Surrogate-model predictions

1. monoclinic HfO2 in P21/c, Ca on Hf's site next to interstitial N: surrogate HSE06 (remark: shallow levels aren't counted) -1/-3 ionization level above the VBM 3.22 eV